Approximate values from a learned model (not calculations):

Calculations on NaLa5S8 (space group I-4) with ML-HSE06 hybrid DFT yield an electronic part of the relative permittivity (ε_el) of 6.5.

With ML-r2SCAN+rVV10 with HSE06 band edges, we obtain for Pd(001) on Nb2O5(100) (B-type pentoxide structure) a Schottky barrier height for electrons of 0.6 eV.

With ML-r2SCAN meta-GGA, we obtain for La2Ru3Al2 (space group C2/m) a plasma frequency of 2.8 eV.

With ML-HSE06 hybrid DFT, we obtain for a-Si0.57Y0.43OxNy (N/(N+O) = 0.28) (remark: a learned potential made the glass) a predicted electronic band gap taking tail states into account of 4.5 eV.

With ML-HSE06 hybrid DFT, we obtain for Ti replacing Ga in Mg3Ga2Si3O12 (space group Ia-3d) (remark: further charges may be stable) an ε(1+/0) − E_v of 4.2 eV.

Calculations on InGa7P8 (space group F-43m) (T/K = 300) with ML-r2SCAN+rVV10 yield a lattice thermal conductivity κ_l in the absence of isotopic disorder of 62 W/m·K.

Calculations on Ca2Ga2AgSb3Au2 (space group C2/m) with ML-r2SCAN meta-GGA yield a plasma frequency of 2.4 eV.

Calculations on a film of Pbca HfO2(001) on Pnma Mg2SiO4(100) with ML-r2SCAN+rVV10 with HSE06 band edges yield a valence band offset ΔE_v (positive if lower in Mg2SiO4) of -0.3 eV.